Ag$_3$Cl$_4$Cu(100) slab in Pmn2$_1$ by ML-r2SCAN+rVV10 → ionization potential (IP) 5.7 eV
Mg$_2$O$_6$ScV(001) slab in Cmcm by ML-r2SCAN → ionization potential (IP) 6.4 eV